Throughout this document, values are a machine-learned model's estimates of what the named functional would produce, not calculations or measurements. Some random noise has been added.

Applied to an interface between Zn and Si(110) containing an interstitial Ni atom (remark: an idealized interface), surrogate r2SCAN gives the segregation energy (energy change on moving the dopant from inside the semiconductor to its most stable interface site) as about -1.78 eV.
Q: What is the surrogate r2SCAN bulk-to-interface segregation energy for one Zn atom in place of a host Si atom located at the Si(110)/Hf5Ge3 boundary (remark: an idealized interface)? A: about -2.2 eV.
The short answer is that the surrogate r2SCAN dopant segregation energy (positive if the dopant prefers the semiconductor interior to every interface site) for an extra N atom between lattice sites sitting between the Li film and the Si(111) surface (remark: an idealized interface) is -2.5 eV.
Here the segregation energy (best interface site versus semiconductor bulk, negative values favour pile-up) for an interface between Pt2Ge and Ge(111) containing interstitial Nb (remark: an idealized interface) is given by surrogate r2SCAN as about -3.0 eV.
Going by surrogate r2SCAN, the dopant segregation energy for interstitial vanadium at the CuAl/SiGe(110) interface (remark: an idealized interface) should be -2.70 eV.
System: Al on the Si sublattice located at the Si(111)/Sr boundary (remark: an idealized interface); functional: surrogate r2SCAN; best-site segregation energy: about -1.41 eV.
With exchange and correlation described by surrogate r2SCAN, the interfacial segregation energy (energy at the preferred interface site, taking the semiconductor interior as zero) for an interstitial Zn atom in the interfacial region of LaOs2/Si(111) (remark: an idealized interface) is -2.3 eV.
